Estimated by a model fitted to DFT

Crystal & Symmetry & Case & Theory & Remark & Result \\
\hline
GaN (gallium mononitride) & - & defect pair of a C interstitial defect and a substitutional Cd impurity at the Ga site ($\mathrm{C_{i}}$–$\mathrm{Cd_{Ga}}$) & ML-HSE06 & shallow levels aren't counted & (1+/0) charge transition level below the CBM 1.46 eV \\
InGaZnO$_{4}$ (indium gallium zinc oxide) & No. 10 & defect pair of a substitutional Si impurity at the Ga site and a substitutional Al impurity at the In site ($\mathrm{Si_{Ga}}$–$\mathrm{Al_{In}}$), modeled as an ordered alloy & ML-HSE06 & - & pair binding energy (> 0 is attractive) for E$_{F}$ at the CBM 0.02 eV \\
2H-MoS2 & P63/mmc & Ge on Mo's site next to interstitial C & estimated HSE06 & - & pair binding energy (> 0 is attractive) for neutral defects 2.95 eV \\
alpha-Al2O3 & R-3c & In on Al's site next to Zr on Al's site & surrogate HSE06 & - & pair binding energy (> 0 is attractive) for ($\mathrm{In_{Al}}$–$\mathrm{Zr_{Al}}$)$^{•}$ formed from $\mathrm{In_{Al}}^{×}$ + $\mathrm{Zr_{Al}}^{•}$ 0.09 eV \\
zinc-blende GaP & F-43m & As on P's site next to Te on P's site & ML-estimated HSE06 & - & pair binding energy (> 0 is attractive) for ($\mathrm{As_{P}}$–$\mathrm{Te_{P}}$)$^{•}$ formed from $\mathrm{As_{P}}^{×}$ + $\mathrm{Te_{P}}^{•}$ -0.04 eV \\
GaAs & F-43m & W migration by the interstitial mechanism, zinc-blende, charge +1 & estimated HSE06 & - & migration barrier 1.35 eV \\
HfO2 & Pca21 & Na on Hf's site next to a vacancy of Hf & ML-estimated HSE06 & shallow levels aren't counted & (1-/2-) charge transition level below the CBM 4.32 eV \\
ordered Hf$_{0.5}$Zr$_{0.5}$O$_{2}$ & No. 7 & defect pair of a Cu interstitial defect and a substitutional Y impurity at the Hf site ($\mathrm{Cu_{i}}$–$\mathrm{Y_{Hf}}$), modeled as an ordered alloy & ML-predicted HSE06 & shallow levels aren't counted & (2+/1+) charge transition level below the CBM 4.91 eV \\
hexagonal La2O3 & P-3m1 & Ga on La's site next to N on O's site & ML-HSE06 & - & pair binding energy (> 0 is attractive) for ($\mathrm{Ga_{La}}$–$\mathrm{N_{O}}$)$^{••}$ formed from $\mathrm{Ga_{La}}^{×}$ + $\mathrm{N_{O}}^{••}$ 1.05 eV \\
Si2N2O & Cmc21 & vacancy of O next to interstitial Fe & ML-HSE06 & - & pair binding energy (> 0 is attractive) for ($\mathrm{v_{O}}$–$\mathrm{Fe_{i}}$)′ formed from $\mathrm{v_{O}}$′ + $\mathrm{Fe_{i}}^{×}$ 2.08 eV \\
AlN (aluminium nitride) & - & defect pair of a substitutional P impurity at the Al site and a substitutional B impurity at the Al site ($\mathrm{P_{Al}}$–$\mathrm{B_{Al}}$) & ML-estimated HSE06 & - & pair binding energy (> 0 is attractive) for E$_{F}$ at the VBM -0.23 eV \\
cubic yttrium sesquioxide & - & defect pair of a substitutional Na impurity at the Y site and a substitutional Al impurity at the Y site ($\mathrm{Na_{Y}}$–$\mathrm{Al_{Y}}$) & ML-predicted HSE06 & - & pair binding energy (> 0 is attractive) for E$_{F}$ at the CBM -0.09 eV \\
rhombohedral perovskite lanthanum aluminium oxide & - & defect pair of a substitutional Zr impurity at the Al site and a substitutional In impurity at the La site ($\mathrm{Zr_{Al}}$–$\mathrm{In_{La}}$) & ML-predicted HSE06 & - & pair binding energy (> 0 is attractive) for ($\mathrm{In_{La}}$–$\mathrm{Zr_{Al}}$)′ formed from $\mathrm{In_{La}}^{×}$ + $\mathrm{Zr_{Al}}^{•}$ + 2 e⁻ 0.27 eV \\
4H-carborundum & - & $\mathrm{Re_{i}}$ migration, 2+ charge state & ML-r2SCAN & - & migration barrier 2.68 eV \\
InP (indium monophosphide) & - & defect pair of a Li interstitial defect and a substitutional Sn impurity at the In site ($\mathrm{Li_{i}}$–$\mathrm{Sn_{In}}$) & ML-predicted HSE06 & shallow levels aren't counted & (2+/0) charge transition level above the VBM 1.32 eV \\
monoclinic ZrO2 & P21/c & Fe on Zr's site next to Ga on Zr's site & ML-HSE06 & - & pair binding energy (> 0 is attractive) for neutral defects 0.61 eV \\
ZnSe (zinc monoselenide) & - & defect pair of a substitutional Ti impurity at the Zn site and a substitutional As impurity at the Se site ($\mathrm{Ti_{Zn}}$–$\mathrm{As_{Se}}$) & ML-estimated HSE06 & - & pair binding energy (> 0 is attractive) for neutral defects 1.88 eV \\
zinc-blende SiGe & F-43m & Mg on Ge's site next to interstitial H, an ordered alloy & ML-estimated HSE06 & - & pair binding energy (> 0 is attractive) for ($\mathrm{Mg_{Ge}}$–$\mathrm{H_{i}}$)$^{•}$ formed from $\mathrm{Mg_{Ge}}^{×}$ + $\mathrm{H_{i}}^{•}$ 1.05 eV \\
α-quartz silicon(IV) oxide & No. 154 & defect pair of a substitutional Se impurity at the O site and a substitutional Mg impurity at the Si site ($\mathrm{Se_{O}}$–$\mathrm{Mg_{Si}}$) & ML-estimated HSE06 & shallow levels aren't counted & (1+/0) charge transition level below the CBM 5.2 eV \\
MgO (magnesium monoxide) & - & defect pair of a substitutional S impurity at the O site and a substitutional Cd impurity at the Mg site ($\mathrm{S_{O}}$–$\mathrm{Cd_{Mg}}$) & ML-predicted HSE06 & - & pair binding energy (> 0 is attractive) for ($\mathrm{Cd_{Mg}}$–$\mathrm{S_{O}}$)′′ formed from $\mathrm{Cd_{Mg}}$′ + $\mathrm{S_{O}}^{×}$ + e⁻ 0.43 eV \\
C (carbon) & No. 227 & defect pair of substitutional Sb and substitutional Mg ($\mathrm{Sb_{C}}$–$\mathrm{Mg_{C}}$) & surrogate HSE06 & shallow levels aren't counted & (1+/0) charge transition level above the VBM 3.18 eV \\
HfSiO4 & I41/amd & Mo migration by the interstitial mechanism, zircon-type, charge +3 & ML-predicted r2SCAN & - & migration barrier 0.99 eV \\
CuAu-type In$_{0.5}$Ga$_{0.5}$As & - & defect pair of a substitutional Nb impurity at the Ga site and a substitutional Na impurity at the Ga site ($\mathrm{Nb_{Ga}}$–$\mathrm{Na_{Ga}}$), modeled as an ordered alloy & surrogate HSE06 & - & pair binding energy (> 0 is attractive) for ($\mathrm{Na_{Ga}}$–$\mathrm{Nb_{Ga}}$)$^{×}$ formed from $\mathrm{Na_{Ga}}$′′ + $\mathrm{Nb_{Ga}}^{••}$ 1.11 eV \\
Ge (germanium) & - & defect pair of a Cl interstitial defect and substitutional Sb ($\mathrm{Cl_{i}}$–$\mathrm{Sb_{Ge}}$) & ML-HSE06 & shallow levels aren't counted & (2+/1+) charge transition level above the VBM 0.33 eV \\
c-diindium trioxide & - & defect pair of a substitutional Si impurity at the In site and a substitutional Sc impurity at the In site ($\mathrm{Si_{In}}$–$\mathrm{Sc_{In}}$) & ML-predicted HSE06 & - & pair binding energy (> 0 is attractive) for Fermi level at the host's own trapped hole's level 0.34 eV \\
CdTe (cadmium(II) telluride) & - & $\mathrm{Pt_{i}}$ migration, 2+ charge state & estimated r2SCAN & - & migration barrier 0.78 eV \\
Si (elemental silicon) & - & $\mathrm{Ti_{i}}$ migration, 1- charge state & ML-r2SCAN & - & migration barrier 1.79 eV \\
wurtzite beryllium monoxide & No. 186 & defect pair of a substitutional Ca impurity at the Be site and a substitutional B impurity at the Be site ($\mathrm{Ca_{Be}}$–$\mathrm{B_{Be}}$) & surrogate HSE06 & - & pair binding energy (> 0 is attractive) for ($\mathrm{B_{Be}}$–$\mathrm{Ca_{Be}}$)′′′ formed from $\mathrm{B_{Be}}$′′′ + $\mathrm{Ca_{Be}}^{×}$ 1.22 eV \\